Surrogate-model predictions for real and hypothetical materials

## Ga5CuNiBa in Imm2
ML-r2SCAN meta-GGA results
transverse elastic wave velocity vt: 2.53 km s⁻¹

## GaMn2NiP2 in Pmc21
ML-r2SCAN meta-GGA results
transverse elastic wave velocity vt: 3.15 km s⁻¹

## Rh2Cu2BaSe4S2 in P-1
ML-r2SCAN+rVV10 results
transverse elastic wave velocity vt: 2.19 km s⁻¹

## Pt9NbY2 in P4/mmm
ML-r2SCAN meta-GGA results
transverse elastic wave velocity vt: 2.34 km s⁻¹

## Nb3Mn2Ti9N8 in P-43n
ML-r2SCAN meta-GGA results
transverse elastic wave velocity vt: 4.88 km s⁻¹

## Y3Mg3NiCuGa in P-6
ML-r2SCAN meta-GGA results
transverse elastic wave velocity vt: 2.53 km s⁻¹

## InY2Se in Cmcm
ML-r2SCAN+rVV10 results
transverse elastic wave velocity vt: 2.61 km s⁻¹

## Ga2Ni6Zr3 in Im-3m
ML-r2SCAN meta-GGA results
transverse elastic wave velocity vt: 3.11 km s⁻¹

## Ta4WS8 in P63/mmc
ML-r2SCAN meta-GGA results
transverse elastic wave velocity vt: 3.04 km s⁻¹

## Hg4SiS6 in Cc
ML-r2SCAN meta-GGA results
transverse elastic wave velocity vt: 1.62 km s⁻¹

## MoCrSr2O6 in P21/c
ML-r2SCAN+U results
transverse elastic wave velocity vt: 3.89 km s⁻¹

## PtRhLa2 in Amm2
ML-r2SCAN meta-GGA results
transverse elastic wave velocity vt: 1.48 km s⁻¹